According to ML-r2SCAN, cubic NbMn₂Zn (#216) has a magnetisation μ0M of 0.749 T.

At the ML-r2SCAN level, NiPt2Mg (P4/mmm) shows a magnetisation μ0M of 0.232 T.

According to ML-r²SCAN+U, Sr2ScMoO6 (I4/mmm) has a magnetisation μ0M of 0.009 T.

According to ML-r2SCAN, orthorhombic YMgCo (#63) has a magnetisation μ0M of 0.070 T.

According to ML-r²SCAN+rVV10, Ni16In15RuTe24Se8 (P1) has a magnetisation μ0M of 0.009 T.

According to ML-r2SCAN, NaLa2OsO6 (P3m1) has a magnetisation μ0M of 0.001 T.

According to ML-r²SCAN+U, triclinic Ru₇Ag₁₆TaO₃₂ (#2) has a magnetisation μ0M of 0.050 T.

According to ML-r2SCAN, tetragonal CsScRePd₄Ge₂ (#123) has a magnetisation μ0M of 0.013 T.